Crystal, Space group, Case, Functional, Remark, Result
rhombohedral CuGeO₃ (copper germanate), No. 148, "Va_Cu migration, ion charge: 2, path: the easiest", ML-HSE06 on a learned potential's paths, -, migration barrier 1.92 eV
amorphous Si₀.₈₇Zr₀.₁₃O₀.₃₅N₁.₁, -, -, ML-r²SCAN with HSE06's shift, a learned potential made the glass; this method failed a lab check, estimated Tauc gap 3.60 eV